Compound & Space group & System & Functional & Heat of solution from its element [eV] \\
\hline
body-centered cubic Ta & - & dilute Pd impurity & ML-DFT (r2SCAN) & -0.7 \\
Ca & P6_3/mmc & dilute Te impurity & ML-DFT (r2SCAN) & -2.4 \\
Cu & Fm-3m & dilute Ru solute & ML-DFT (r2SCAN) & 1.1 \\
Ga & I41/amd & dilute Sb solute & ML-DFT (r2SCAN) & 0.7 \\